RhSb/InAlAs$_{2}$(001) metal-semiconductor junction; ML-r²SCAN with HSE06 band edges (remark: this method failed a lab check); electron barrier height 0.65 eV
Ti$_{2}$AlN/AlSb(001) metal-semiconductor junction; ML-r²SCAN with HSE06 band edges (remark: this method failed a lab check); electron barrier height 0.96 eV
SrSi on AlGaN2(10-10); ML-r²SCAN with HSE06 band edges (remark: this method failed a lab check); electron barrier height 1.55 eV
MoNi$_{3}$/diamond(111) metal-semiconductor junction; ML-r²SCAN with HSE06 band edges (remark: this method failed a lab check); electron barrier height 4.31 eV
LaIr$_{5}$/CdSe(10-10) metal-semiconductor junction; ML-r²SCAN with HSE06 band edges (remark: this method failed a lab check); electron barrier height -0.31 eV
TiSb2 on InAlAs2(001); ML-r²SCAN with HSE06 band edges (remark: this method failed a lab check); electron barrier height 0.53 eV
YS/AlAs(001) metal-semiconductor junction; ML-r²SCAN with HSE06 band edges (remark: this method failed a lab check); electron barrier height 1.11 eV
TiRh$_{3}$/AlN(000-1) metal-semiconductor junction; ML-r²SCAN with HSE06 band edges (remark: this method failed a lab check); electron barrier height 2.43 eV
HfGe/AlGaN$_{2}$(000-1) metal-semiconductor junction; ML-r²SCAN with HSE06 band edges (remark: this method failed a lab check); electron barrier height 1.68 eV
HfPt$_{3}$/ZnSe(001) metal-semiconductor junction; ML-r²SCAN with HSE06 band edges (remark: this method failed a lab check); electron barrier height 1.19 eV
NbCr$_{2}$/Cd$_{2}$SeTe(001) metal-semiconductor junction; ML-r²SCAN with HSE06 band edges (remark: this method failed a lab check); electron barrier height 0.04 eV
AuSn/H-terminated diamond(111) metal-semiconductor junction; ML-r²SCAN with HSE06 band edges (remark: this method failed a lab check); electron barrier height 4.82 eV